Estimated by a model fitted to DFT

According to estimated HSE06, the As_Hf-As_Hf pair in HfO2 in Pca21 has a charge-conserving binding energy for As_Hf(+1) + As_Hf(+1) → As_Hf–As_Hf(+2) of 0.42 eV.
According to ML-predicted HSE06, the first-neighbour pair formed by the V_C defect and Ag occupying one C site in 4H-SiC in P63mc (remark: shallow levels aren't counted) has a charge transition level (-2/-3) below the conduction band minimum of 0.11 eV.